Surrogate-model predictions for known or invented materials (not calculations)

Q: What does ML-r2SCAN meta-GGA give for Mn₃SbTe₂ (Cm, No. 8) (T = 300 K)?
A: The median lifetime (heat carriers) is 14.6 ps.

Task: estimate the ML-r2SCAN meta-GGA result for Ag₂Al₈C₃Ge₃O₂₅ (P31m, No. 157) (T = 300 K).
Answer: median lifetime (heat carriers) 4.7 ps

Task: estimate the ML-r²SCAN+rVV10 result for chromium oxide (CrO₃) (Pnma, No. 62) (T = 300 K).
Answer: median lifetime (heat carriers) 2.33 ps

Q: What does ML-r2SCAN meta-GGA give for calcium titanium oxide (Ca₂TiO₄) (Pbam, No. 55) (T = 300 K)?
A: The median lifetime (heat carriers) is 2.19 ps.

Q: What does ML-r2SCAN meta-GGA give for Al₂CaO₇Sb₂ (R32, No. 155) (T = 300 K)?
A: The median lifetime (heat carriers) is 12.8 ps.

Q: What does ML-r2SCAN meta-GGA give for copper iron aluminum sulfide (Cu₂FeAlS₄) (I4̄2m, No. 121) (T = 300 K)?
A: The median lifetime (heat carriers) is 68 ps.

Q: What does ML-r2SCAN meta-GGA give for ordered Ga₀.₈₇₅In₀.₁₂₅P (F4̄3m, No. 216) (T = 300 K)?
A: The median lifetime (heat carriers) is 170 ps.

Task: estimate the ML-r²SCAN+U result for titanium niobium oxide (TiNb₃O₆) (R3̄, No. 148) (T = 300 K).
Answer: median lifetime (heat carriers) 24.4 ps

Task: estimate the ML-r²SCAN+rVV10 result for Ca₃Se₂Te (Immm, No. 71) (T = 300 K).
Answer: median lifetime (heat carriers) 17.0 ps

Task: estimate the ML-r2SCAN meta-GGA result for B₂Ca₂GeO₇ (P1̄, No. 2) (T = 300 K).
Answer: median lifetime (heat carriers) 6.9 ps

Q: What does ML-r2SCAN meta-GGA give for N₂S₃Tb₄ (C2/m, No. 12) (T = 300 K)?
A: The median lifetime (heat carriers) is 24.0 ps.

Task: estimate the ML-r2SCAN meta-GGA result for Si3Sb4 (P-43m) (at 300 K).
Answer: median lifetime (heat carriers) 51 ps